Estimates, from a fitted model

Columns: ML-estimated forbidden gap [eV]; ML-estimated static dielectric constant
As1.92Nb0.08O3: 2.86 9.1
GdAs2BiO8: 3.91 18.6
CsCa1.97Mg0.03Nb3O10: 3.53 55
NaCeS2: 2.33 12.7
Cu7SiS5I: 2.20 9.8
AlBi0.95La0.05O3: 3.62 54
Ba2InSbO6: 3.08 17.6
P-62c BaYAlO3F2: 6.58 12.2
Ama2 SrHgTiS4: 2.37 15.9
LiErTe2: 1.86 17.4
Sr3S3ClO8: 5.40 8.5
Rb2InAgI6: 1.78 9.0
CoTe9As6P: 0.62 69
PFe(CaO3)2: 2.31 16.4
In2SiSnS6: 2.07 17.9
Ba(SbF6)F: 6.43 6.8